Estimates for ideal, clean interfaces

At the estimated r²SCAN+rVV10 level, the Sn(100)–Mo-ended Mo3Si(001) (A15 structure) interface (remark: this method has passed no lab check, and failed one on pairs that react) shows a work of separation of 2.6 J m⁻².
According to estimated r²SCAN+rVV10, a Pm-3m HoTl(110)/R-3c LaCuO3(10-14) stack has a work of separation of 4.5 J m⁻².
According to estimated r²SCAN+rVV10, a P6_3/mmc Zr(10-11)/Fm-3m Cu(111) stack has a work of separation of 3.5 J m⁻².
At the estimated r²SCAN+rVV10 level, Pm-3m LiTl(100) on R-3m PtCoO2(0001) shows a work of separation of 4.3 J m⁻².
According to estimated r²SCAN+rVV10, a P-6m2 WC(10-10)/I4/mcm Mo2B(001) stack has a work of separation of 6.4 J m⁻².
At the estimated r²SCAN+rVV10 level, an I4/m Ta4N5(100)/Im-3m Cr(100) stack shows a work of separation of 3 J m⁻².
According to estimated r²SCAN+rVV10, a Pm-3m BaSnO3(100)/I4mm Pb2ZrTiO6(110) [perovskite (100)] stack has a work of separation of 2.7 J m⁻².
According to estimated r²SCAN+rVV10, Ni(001) on Ca-ended CaZrO3(010) (orthorhombic perovskite structure) (remark: this method failed a lab check: a work of adhesion's change between two substrates) has a work of separation of 1.5 J m⁻².
At the estimated r²SCAN+rVV10 level, a P6_3mc MoN(11-20)/Pm-3m ZrIr3(111) stack shows a work of separation of 4.5 J m⁻².
According to estimated r²SCAN+rVV10, a Fm-3m ScS(100)/Fm-3m Cu(110) stack has a work of separation of 2 J m⁻².
According to estimated r²SCAN+rVV10, a Fm-3m DyH2(111)/P6_3/mmc Ti(10-10) stack has a work of separation of 2.3 J m⁻².
At the estimated r²SCAN+rVV10 level, Fm-3m Na2O(110) on P4/nmm LaCuOS(001) shows a work of separation of 1.3 J m⁻².
At the estimated r²SCAN+rVV10 level, the Sr(111)–KBr(110) (rock salt structure) interface (remark: this method failed a lab check: a work of adhesion's change between two substrates) shows a work of separation of 0.3 J m⁻².
At the estimated r²SCAN+rVV10 level, a P-3m1 La2O3(0001)/P3_121 AlAsO4(0001) stack shows a work of separation of 1.3 J m⁻².
At the estimated r²SCAN+rVV10 level, Pm-3m HfRu(110) on P63/mmc Mo2GaC(10-10) shows a work of separation of 2.8 J m⁻².
At the estimated r²SCAN+rVV10 level, a P4_2/mnm CrO2(101)/C2/m TaAs2(10-1) stack shows a work of separation of 1.7 J m⁻².
According to estimated r²SCAN+rVV10, a Pm-3m RuAl(100)/P6/mmm YCu5(10-10) stack has a work of separation of 4.1 J m⁻².
At the estimated r²SCAN+rVV10 level, Fm-3m Ir(100) on R-3m KSmS2(0001) (remark: this method failed a lab check: work of separation) shows a work of separation of 0.5 J m⁻².
According to estimated r²SCAN+rVV10, P-6m2 WC(11-20) on Fd-3m SrPd2(100) has a work of separation of 2.9 J m⁻².
According to estimated r²SCAN+rVV10, a C2/m Ni3Sn4(001)/P4/mmm CoPt(100) stack has a work of separation of 3.4 J m⁻².
At the estimated r²SCAN+rVV10 level, an Im-3m Ir3Ge7(110)/Pm-3m YZn(110) stack shows a work of separation of 2.9 J m⁻².
According to estimated r²SCAN+rVV10, the Sr(001)–C-ended WC(0001) (tungsten carbide structure) interface (remark: this method has passed no lab check, and failed one on pairs that react) has a work of separation of 3.1 J m⁻².
At the estimated r²SCAN+rVV10 level, a Pnma PdSi(011)/P2/c YTaO4(001) stack (remark: this method failed a lab check: work of separation) shows a work of separation of 1.2 J m⁻².
At the estimated r²SCAN+rVV10 level, a P4_2/mnm CoGa3(100)/P6/mmm YSi2(10-10) stack shows a work of separation of 2.4 J m⁻².